Predictions of a model fitted to DFT for known or invented materials (not simulated directly).

Mg3Pd9Pt8 in P-31m was studied in ML-DFT-r2SCAN, where its reflectance (650 nm) equals 70.8 %.
Within ML-DFT-r2SCAN, Ti3NbFe21B8 in Amm2 is found to have a reflectance (650 nm) of 57.7 %.
Within ML-DFT-r2SCAN, Ca3Tl6Co4Ni3Pd18Pt2 in Pm is found to have a reflectance (650 nm) of 61.6 %.
Within ML-DFT-r2SCAN, TiW<sub>7</sub> in #166 is found to have a reflectance (650 nm) of 59.0 %.
Within ML-DFT-r2SCAN, Li<sub>3</sub>Zn<sub>2</sub>TePd<sub>6</sub> in #12 is found to have a reflectance (650 nm) of 57.0 %.
Within ML-r2SCAN+U, Sr<sub>7</sub>Ta<sub>2</sub>Ti<sub>7</sub>P<sub>2</sub>O<sub>27</sub> in #164 is found to have a reflectance (650 nm) of 9.5 %.
YbPtSn in #189 was studied in ML-DFT-r2SCAN, where its reflectance (650 nm) equals 52.3 %.
Ba3Ca7Ru4 in C2/m was studied in ML-DFT-r2SCAN, where its reflectance (650 nm) equals 50.6 %.